Machine-learning estimates, not calculations

1. cubic Si (space group #227), Au hopping between interstitial positions, diamond-cubic, q=0: ML-estimated HSE06 migration barrier 0.44 eV
2. cubic ZnTe (space group #216), V_{Te}-mediated Si_{Te} diffusion, zinc-blende, q=-2: ML-estimated r2SCAN migration barrier 2.05 eV